{"formula": "tetragonal K₂CoF₄", "sg": "I4/mmm, #139", "xc": "ML-r2SCAN+U and HSE06", "summed IR intensity ΣI_IR [km/mol]": 1248}